Rough figures, taken from calculations and perturbed at random

anatase TiO2 (I41/amd), Y on Ti's site next to Y on Ti's site | approximate hybrid DFT (HSE06) (remark: the host may rearrange around Y_Ti–Y_Ti(+1)) | transition level above valence band (+1/0): 1.3 eV
zinc blende SiGe (F-43m), boron-arsenic pair (B_{Ge}–As_{Si}), alloy in an ordered configuration | approximate hybrid DFT (HSE06) | binding energy (positive if they attract) (As_Si(+1) + B_Ge(-1) → As_Si–B_Ge(0)): 0.12 eV
bixbyite In2O3 (Ia-3), tin-molybdenum pair (Sn_{In}–Mo_{In}) | approximate hybrid DFT (HSE06) | transition level above valence band (+3/+2): 2.49 eV
HfZrO4 (Pc), yttrium-aluminum pair (Y_{Hf}–Al_{Hf}), alloy in an ordered configuration | approximate hybrid DFT (HSE06) (remark: the host may rearrange around Al_Hf–Y_Hf(0)) | transition level below conduction band (0/-2): 3.91 eV
C (Fd-3m), Be on C's site next to interstitial H | approximate hybrid DFT (HSE06) | binding energy (positive if they attract) (Be_C(-1) + H_i(+1) → Be_C–H_i(0)): 3.73 eV
h-BN, silicon-carbon pair (Si_{B}–C_{B}) | approximate hybrid DFT (HSE06) | binding energy (positive if they attract) (C_B(+1) + Si_B(+1) → C_B–Si_B(+2)): -1.21 eV
tetragonal SrTiO3 (I4/mcm), strontium–oxygen divacancy (V_{Sr}–V_{O}) | approximate hybrid DFT (HSE06) (remark: sensitive to the host's soft mode; the perfect host can distort, which the reference lacks; the host may rearrange around v_Sr(0)) | binding energy (positive if they attract) (between neutral defects): 5.85 eV
4H-SiC, vacancy-magnesium pair (V_{C}–Mg_{Si}) | approximate hybrid DFT (HSE06) | binding energy (positive if they attract) (Fermi level at the valence band's top): 1.47 eV
zinc blende ZnSe (F-43m), chlorine-chlorine pair (Cl_{Se}–Cl_{Se}) | approximate hybrid DFT (HSE06) (remark: the host may rearrange around Cl_Se–Cl_Se(0)) | transition level above valence band (+2/0): 2.47 eV
zinc-blende InP (F-43m), Si on In's site next to a vacancy of P | approximate hybrid DFT (HSE06) | transition level above valence band (+3/+2): -0.18 eV
rutile GeO2 (P42/mnm), As on Ge's site next to a vacancy of O | approximate hybrid DFT (HSE06) | binding energy (positive if they attract) (As_Ge(-1) + v_O(0) → As_Ge–v_O(-1)): 1.22 eV
monoclinic HfO2 (P21/c), sulfur-aluminum pair (S_{O}–Al_{Hf}) | approximate hybrid DFT (HSE06) (remark: Al_Hf–S_O(+7) has rearranged away from the named sites; the host may rearrange around Al_Hf–S_O(+7); Al_Hf–S_O(+7) may not be converged; the host may rearrange around Al_Hf–S_O(+5); Al_Hf–S_O(+5) may not be converged; a level of Al_Hf–S_O may be missing) | transition level above valence band (+7/+5): 0.05 eV
WSe2 (P63/mmc), Sb migration by the interstitial mechanism, bulk 2H, charge 0, unpaired electrons: 1 | approximate hybrid DFT (HSE06) (remark: r2SCAN's barrier changed by -0.13 eV from the smaller supercell to the larger, so it may not be converged in the cell's size) | migration barrier (within the (0 0 1) plane): 0.68 eV
rock salt MgO, interstitial vanadium diffusion, +2 charge state, unpaired electrons: 3 | approximate DFT (r2SCAN) (remark: In r2SCAN a form with the displaced host atom further from the guest, or the host further rearranged, lies up to 0.2 eV below the lowest compact form) | migration barrier (in all three dimensions): 0.95 eV
monoclinic ZrO2, strontium-lanthanum pair (Sr_{Zr}–La_{Zr}) | approximate hybrid DFT (HSE06) (remark: the host may rearrange around La_Zr–Sr_Zr(0); the host may rearrange around La_Zr–Sr_Zr(-1)) | transition level above valence band (0/-1): 0.71 eV
hexagonal La2O3, migration of the N_{O}–V_{O} pair, -1 charge state | approximate DFT (r2SCAN) (remark: At the highest saddle the closed shell isn't the lowest electronic state) | migration barrier (within the (0 0 1) plane): 1.11 eV
wurtzite GaN, lithium-arsenic pair (Li_{Ga}–As_{N}) | approximate hybrid DFT (HSE06) (remark: As_N–Li_Ga(+4) can rearrange into a lower defect; As_N–Li_Ga(+4) may not be converged; As_N–Li_Ga(+2) can rearrange into a lower defect; As_N–Li_Ga(+2) has rearranged away from the named sites; As_N–Li_Ga can rearrange into a lower defect; a lower state of As_N–Li_Ga(+4) may be missing) | transition level above valence band (+4/+2): 0.12 eV
rhombohedral perovskite LaAlO3, aluminum-site vacancy (V_{Al}) | approximate hybrid DFT (HSE06) (remark: the host may rearrange around v_Al(+1)) | transition level above valence band (+1/0): 1.06 eV
rhombohedral YOF, interstitial potassium diffusion, +1 charge state | approximate DFT (r2SCAN) | migration barrier (within the (0 0 1) plane): 2.88 eV
alpha-quartz SiO2 (P3221), Ge on Si's site next to S on O's site | approximate hybrid DFT (HSE06) (remark: the host may rearrange around Ge_Si–S_O(-2)) | transition level above valence band (-1/-2): 6.5 eV
WC-type TaN, migration of the Ru_{Ta}–V_{Ta} pair | approximate DFT (r2SCAN) (remark: 2 of the search's elastic bands or relaxations gave no result, which could hide a lower path) | migration barrier (within the (0 0 1) plane): 3.61 eV
hafnon (HfSiO4), substitutional yttrium impurity at the hafnium site (Y_{Hf}) | approximate hybrid DFT (HSE06) | transition level above valence band (0/-1): 0.09 eV
wurtzite AlN, interstitial antimony diffusion, -1 charge state | approximate DFT (r2SCAN) (remark: r2SCAN's barrier changed by +0.52 eV from the smaller supercell to the larger, so it may not be converged in the cell's size) | migration barrier (within the (0 0 1) plane): 1.84 eV
Si-I, iron-boron pair (Fe_{i}–B_{Si}) | approximate hybrid DFT (HSE06) | binding energy (positive if they attract) (between neutral defects): 1.47 eV
wurtzite ZnO (P63mc), lithium-sodium pair (Li_{i}–Na_{Zn}) | approximate hybrid DFT (HSE06) (remark: a level of Na_Zn may be missing) | binding energy (positive if they attract) (between neutral defects): 2.68 eV
tetragonal SnO, interstitial gold diffusion, +1 charge state | approximate hybrid DFT (HSE06) | migration barrier (within the (0 0 1) plane): 0.57 eV
bixbyite Sc2O3, hydrogen-aluminum pair (H_{i}–Al_{Sc}) | approximate hybrid DFT (HSE06) | binding energy (positive if they attract) (Al_Sc(0) + H_i(+1) → Al_Sc–H_i(+1)): 0.17 eV
Ga2O3 (C2/m), Ni migration by the interstitial mechanism, β-phase, charge +2, unpaired electrons: 2 | approximate DFT (r2SCAN) | migration barrier (along [0 1 0]): 0.33 eV
cubic Y2O3 (Ia-3), nitrogen-germanium pair (N_{O}–Ge_{Y}) | approximate hybrid DFT (HSE06) | binding energy (positive if they attract) (between neutral defects): 3.24 eV
tetragonal rutile SnO2, antimony-nitrogen pair (Sb_{Sn}–N_{O}) | approximate hybrid DFT (HSE06) (remark: N_O–Sb_Sn(+6) may not be converged; the host may rearrange around N_O–Sb_Sn(+6)) | transition level above valence band (+6/+1): 0.41 eV
ordered crystalline InGaZnO4, interstitial magnesium diffusion, +2 charge state | approximate DFT (r2SCAN) | migration barrier (along [0 1 0]): 0.69 eV
ZB GaAs, silicon-copper pair (Si_{Ga}–Cu_{Ga}) | approximate hybrid DFT (HSE06) | binding energy (positive if they attract) (between neutral defects): 1.64 eV